# Properties predicted by machine learning for real and hypothetical materials (not simulated directly)

Task: estimate the ML-HSE06 + SOC result for Al0.625Ga0.375As0.4375P0.5625/Al0.875Ga0.125P0.6875Sb0.3125 on Ge(110) (remark: this method failed a lab check).
Answer: electron barrier from the first layer into the second -0.16 eV

Q: What does ML-HSE06 + SOC give for the MgS0.3125Se0.6875/ZnTe heterojunction on ZnTe(001) (remark: this method failed a lab check)?
A: The electron barrier from the first layer into the second is 0.27 eV.

Q: What does ML-HSE06 + SOC give for the Al0.5625Ga0.4375As0.75P0.25/Zn0.75Mg0.25S0.375Se0.5625Te0.0625 heterojunction on GaAs(001) (remark: this method failed a lab check)?
A: The electron barrier from the first layer into the second is -0.17 eV.

Task: estimate the ML-HSE06 + SOC result for the Hg0.6875Mg0.3125Se0.625Te0.375/Hg0.4375Zn0.5625S0.125Te0.875 heterojunction on GaSb(001) (remark: this method failed a lab check).
Answer: electron barrier from the first layer into the second 0.58 eV

Task: estimate the ML-HSE06 + SOC result for the In0.25Al0.125Ga0.625N/Al0.25Ga0.75N heterojunction on GaN(0001) (remark: this method failed a lab check).
Answer: electron barrier from the first layer into the second 0.81 eV

Task: estimate the ML-HSE06 + SOC result for the Zn0.9375Cd0.0625Se/ZnSe0.1875Te0.8125 heterojunction on GaAs(110) (remark: this method failed a lab check).
Answer: electron barrier from the first layer into the second 0.45 eV

Task: estimate the ML-HSE06 + SOC result for the Al0.875Ga0.125N/In0.1875Al0.4375Ga0.375N heterojunction on In0.0625Ga0.9375N(0001) (remark: this method failed a lab check).
Answer: electron barrier from the first layer into the second -1.12 eV

Task: estimate the ML-HSE06 + SOC result for the InAs0.25P0.75/InAs0.375P0.625 heterojunction on InP(001) (remark: this method failed a lab check).
Answer: electron barrier from the first layer into the second -0.06 eV

Task: estimate the ML-HSE06 + SOC result for the In0.125Al0.875As/Al0.5Ga0.5As heterojunction on GaAs(110) (remark: this method failed a lab check).
Answer: electron barrier from the first layer into the second 0.26 eV

Q: What does ML-HSE06 + SOC give for the In0.3125Al0.5625Ga0.125P/Al0.5625Ga0.4375As heterojunction on GaAs(001) (remark: this method failed a lab check)?
A: The electron barrier from the first layer into the second is 0.32 eV.

Q: What does ML-HSE06 + SOC give for the InAs/In0.25Al0.75As0.5Sb0.5 heterojunction on InAs(110) (remark: this method failed a lab check)?
A: The electron barrier from the first layer into the second is 1.15 eV.

Task: estimate the ML-HSE06 + SOC result for AlAs0.75P0.25/AlAs on In0.25Ga0.75P(001) (remark: this method failed a lab check).
Answer: electron barrier from the first layer into the second 0.04 eV